Surrogate-model predictions

Compound	Space group	Case	Method	Result
zinc-blende GaAs	-	substitutional phosphorus on the arsenic sublattice beside molybdenum in place of one gallium atom	estimated HSE06	binding energy with pair and constituents neutral 0.22 eV
monoclinic ZrO2	P21/c	1NN complex of P on the O sublattice with one Ca atom in place of a host Zr atom	ML-predicted HSE06	charge-conserving binding energy for Ca_Zr(-2) + P_O(+3) → Ca_Zr–P_O(+1) 1.98 eV
wurtzite GaN	-	Al on Ga's site next to Se on N's site	ML-estimated HSE06	charge-neutral pair binding energy -0.09 eV
wurtzite ZnO	P63mc	Cu atom at an interstitial site beside substitutional F on the O sublattice	estimated HSE06	pair binding energy (F_O(+1) + Cu_i(+2) → F_O–Cu_i(+3)) -1.08 eV
α-Al2O3	-	complex of one B atom in place of a host Al atom and one In atom in place of a host Al atom at nearest-neighbour separation	surrogate HSE06	binding energy for B_Al(+2) + In_Al(0) → B_Al–In_Al(+2) 0.37 eV
4H-SiC	-	one Ta atom in place of a host Si atom immediately neighbouring the Be-on-Si substitution	estimated HSE06	binding energy (positive if they attract) (Fermi level at the conduction band's bottom) 0.27 eV
2H-AlN	-	Si on Al's site next to interstitial Mn	surrogate HSE06	binding energy when E_F lies at the valence band's top -1.77 eV
rutile SnO2	P42/mnm	B_Sn-Zn_Sn pair	ML-predicted HSE06	charge-conserving binding energy for B_Sn(-1) + Zn_Sn(-2) → B_Sn–Zn_Sn(-3) -0.42 eV